A: Na2HfAgSe4 has an ML-estimated band gap of 1.16 eV.

A: RbErZnTe3 has an ML-estimated band gap of 1.90 eV.

A: Li0.2Tl0.8AsS2 has an ML-estimated band gap of 1.78 eV.

A: La1.5Bi1.5NiGaS7 has an ML-estimated band gap of 1.40 eV.

A: K4(RhSe5)3 has an ML-estimated band gap of 1.07 eV.

A: Pb0.4Ca0.3Sr0.3SO4 has an ML-estimated band gap of 5.12 eV.

A: ZnGaBr4 has an ML-estimated band gap of 4.76 eV.

A: orthorhombic CeYO3 (Pnma) has an ML-estimated band gap of 3.07 eV.